Surrogate-model predictions for real and hypothetical materials (not simulated directly)

Q: What does an ML model of a dielectric-dependent hybrid + SOC give for the interface of β-(In$_x$Ga$_{1-x}$)$_2$O$_3$ (x = 0.25) with β-(Al$_x$Ga$_{1-x}$)$_2$O$_3$ (x = 0.375), strained to β-In$_{0.25}$Ga$_{1.75}$O$_3$ ($\bar{2}$01) (remark: this method failed a lab check)?
A: The electron barrier from the first layer into the second is 0.63 eV.

Task: estimate the ML model of a dielectric-dependent hybrid + SOC result for the interface of LaGa$_x$Sc$_{1-x}$O$_3$ (x = 0.25) with La$_x$Y$_{1-x}$LuO$_3$ (x = 0.5), strained to SrTiO$_3$ (001) (remark: this method failed a lab check).
Answer: electron barrier from the first layer into the second 0.49 eV

Task: estimate the ML model of a dielectric-dependent hybrid + SOC result for BaZrO3/K0.5Na0.5NbO3 on Ba0.5Pb0.5Zr0.5Ge0.5O3(001) (remark: this method failed a lab check).
Answer: electron barrier from the first layer into the second -1.91 eV

Q: What does an ML model of a dielectric-dependent hybrid + SOC give for YInO3/PbTiO3 on KTa0.25Nb0.75O3(001) (remark: this method failed a lab check)?
A: The electron barrier from the first layer into the second is -1.48 eV.

Task: estimate the ML model of a dielectric-dependent hybrid + SOC result for the interface of KNbO$_3$ with SrZr$_x$Ti$_{1-x}$O$_3$ (x = 0.25), strained to La$_{0.5}$Y$_{0.5}$ScO$_3$ (001) (remark: this method failed a lab check).
Answer: electron barrier from the first layer into the second 0.69 eV

Q: What does an ML model of a dielectric-dependent hybrid + SOC give for β-In0.5Ga1.5O3/β-Al1.25In0.25Ga0.5O3 on β-Al1.25Ga0.75O3(001) (remark: this method failed a lab check)?
A: The electron barrier from the first layer into the second is 1.12 eV.

Q: What does an ML model of a dielectric-dependent hybrid + SOC give for the interface of PbTiO$_3$ with LaScO$_3$, strained to La$_{0.5}$Bi$_{0.5}$In$_{0.5}$Lu$_{0.5}$O$_3$ (001) (remark: this method failed a lab check)?
A: The electron barrier from the first layer into the second is 2.76 eV.

Task: estimate the ML model of a dielectric-dependent hybrid + SOC result for the interface of β-AlIn$_x$Ga$_{1-x}$O$_3$ (x = 0.5) with β-Al$_{0.75}$In$_{0.5}$Ga$_{0.75}$O$_3$, strained to β-Al$_{0.75}$In$_{0.5}$Ga$_{0.75}$O$_3$ ($\bar{2}$01) (remark: this method failed a lab check).
Answer: electron barrier from the first layer into the second -0.09 eV

Task: estimate the ML model of a dielectric-dependent hybrid + SOC result for the interface of NaTa$_x$Sb$_{1-x}$O$_3$ (x = 0.75) with PbTiO$_3$, strained to Sr$_{0.5}$Pb$_{0.5}$Sn$_{0.75}$Ti$_{0.25}$O$_3$ (001) (remark: this method failed a lab check).
Answer: electron barrier from the first layer into the second -0.58 eV

Task: estimate the ML model of a dielectric-dependent hybrid + SOC result for K0.5Na0.5NbO3/PbHfO3 on La0.5Y0.5ScO3(001) (remark: this method failed a lab check).
Answer: electron barrier from the first layer into the second 0.96 eV

Q: What does an ML model of a dielectric-dependent hybrid + SOC give for the interface of CaZr$_x$Sn$_{1-x}$O$_3$ (x = 0.75) with Ba$_x$Sr$_{1-x}$HfO$_3$ (x = 0.5), strained to SrHf$_{0.5}$Sn$_{0.5}$O$_3$ (001) (remark: this method failed a lab check)?
A: The electron barrier from the first layer into the second is -0.29 eV.

Q: What does an ML model of a dielectric-dependent hybrid + SOC give for the interface of Na$_x$Ag$_{1-x}$NbO$_3$ (x = 0.5) with Ba$_x$Pb$_{1-x}$ZrO$_3$ (x = 0.5), strained to SrTiO$_3$ (001) (remark: this method failed a lab check)?
A: The electron barrier from the first layer into the second is 1.44 eV.

Task: estimate the ML model of a dielectric-dependent hybrid + SOC result for the interface of CaTiO$_3$ with SrHf$_x$Sn$_{1-x}$O$_3$ (x = 0.75), strained to PrScO$_3$ (001) (remark: this method failed a lab check).
Answer: electron barrier from the first layer into the second 2.35 eV

Task: estimate the ML model of a dielectric-dependent hybrid + SOC result for the interface of β-Al$_{1.25}$In$_{0.5}$Ga$_{0.25}$O$_3$ with β-AlIn$_x$Ga$_{1-x}$O$_3$ (x = 0.5), strained to β-Al$_{0.75}$Ga$_{1.25}$O$_3$ (001) (remark: this method failed a lab check).
Answer: electron barrier from the first layer into the second -0.33 eV

Q: What does an ML model of a dielectric-dependent hybrid + SOC give for the interface of Ba$_x$Sr$_{1-x}$ZrO$_3$ (x = 0.5) with Ba$_x$Sr$_{1-x}$HfO$_3$ (x = 0.5), strained to Ba$_{0.5}$Sr$_{0.5}$HfO$_3$ (001) (remark: this method failed a lab check)?
A: The electron barrier from the first layer into the second is 0.46 eV.

Q: What does an ML model of a dielectric-dependent hybrid + SOC give for the junction between LaₓBi₁₋ₓScO₃ (x = 0.5) and La₀.₅Y₀.₅Al₀.₅Lu₀.₅O₃, strained to BiAl₀.₂₅Sc₀.₇₅O₃ (001) (remark: this method failed a lab check)?
A: The electron barrier from the first layer into the second is 2.38 eV.